Within ML-DFT (r2SCAN), Zr3Sc7 [C2/m] is found to have a Debye temp. of 337 K.
SrCuAuP [#129] was studied in ML-DFT (r2SCAN), where its Debye temp. equals 219 K.
Within ML-r2SCAN+U, ScCr4FeAg2O16 [P-1] is found to have a Debye temp. of 343 K.
Nb2NiPt9 [P4/mmm] was studied in ML-DFT (r2SCAN), where its Debye temp. equals 321 K.
Within ML-r2SCAN+U, RaMgFe(PO4)2 [#2] is found to have a Debye temp. of 391 K.
Within ML-DFT (r2SCAN), ZrRuCr4 [Amm2] is found to have a Debye temp. of 399 K.
GaZr4Se8 [R-3m] was studied in ML-r2SCAN+rVV10, where its Debye temp. equals 244 K.
Within ML-DFT (r2SCAN), GaLa6Mg2 [C2/m] is found to have a Debye temp. of 182 K.
Within ML-DFT (r2SCAN), MgRhZn [#189] is found to have a Debye temp. of 359 K.
BaLaZnSi2 [#119] was studied in ML-DFT (r2SCAN), where its Debye temp. equals 284 K.
Within ML-DFT (r2SCAN), Sc5F4Pt [#123] is found to have a Debye temp. of 377 K.
Within ML-DFT (r2SCAN), Ba2Au3Zn [#69] is found to have a Debye temp. of 141 K.
Se4H6Br2N2OMo [#2] was studied in ML-r2SCAN+rVV10, where its Debye temp. equals 195 K.
Cu2LiHfS4 [#121] was studied in ML-DFT (r2SCAN), where its Debye temp. equals 223 K.
Within ML-DFT (r2SCAN), Y16CoSi31 [Fmm2] is found to have a Debye temp. of 448 K.
Sr5Ga2Cu5O8 [#142] was studied in ML-DFT (r2SCAN), where its Debye temp. equals 380 K.
AlO(NO3) [Pca21] was studied in ML-r2SCAN+U, where its Debye temp. equals 380 K.
YCu5Zn7 [#44] was studied in ML-DFT (r2SCAN), where its Debye temp. equals 323 K.
Within ML-DFT (r2SCAN), TbCoAgAs2 [#119] is found to have a Debye temp. of 270 K.
V6Sc [#123] was studied in ML-DFT (r2SCAN), where its Debye temp. equals 367 K.
Within ML-DFT (r2SCAN), Sc2Pt6Ga [#162] is found to have a Debye temp. of 243 K.
Within ML-r2SCAN+U, Pb2ZnMoO6 [#146] is found to have a Debye temp. of 235 K.
Within ML-DFT (r2SCAN), Ba2TiGa3 [#69] is found to have a Debye temp. of 224 K.
Within ML-r2SCAN+rVV10, KBaAg2Te4 [#150] is found to have a Debye temp. of 159 K.
Within ML-r2SCAN+rVV10, LuGa2Se4 [#66] is found to have a Debye temp. of 233 K.
Within ML-DFT (r2SCAN), Ba2AgCd [#38] is found to have a Debye temp. of 114 K.
La4Cu3O10 [#139] was studied in ML-r2SCAN+U, where its Debye temp. equals 485 K.
Within ML-DFT (r2SCAN), HfRh6Ge [P4/mmm] is found to have a Debye temp. of 397 K.
LaNb3VIrO13 [#6] was studied in ML-DFT (r2SCAN), where its Debye temp. equals 455 K.
Sr2Sn2AsP3 [#5] was studied in ML-r2SCAN+rVV10, where its Debye temp. equals 236 K.
ordered SrSe0.5Te0.5 [#166] was studied in ML-r2SCAN+rVV10, where its Debye temp. equals 243 K.
Within ML-DFT (r2SCAN), FeIr2Al3 [#191] is found to have a Debye temp. of 436 K.